Machine-learning estimates, not calculations

P-3m1 magnesium bromide (0001) with a R-3m Ba3Nb2O8 (0001) overlayer | ML-estimated r2SCAN+rVV10 | work of separation per unit area: 0.22 J/m²
Fm-3m magnesium silicide (111) with a Fm-3m iridium (111) overlayer | ML-estimated r2SCAN+rVV10 (remark: this method failed a lab check: work of separation) | work of separation per unit area: 3.12 J/m²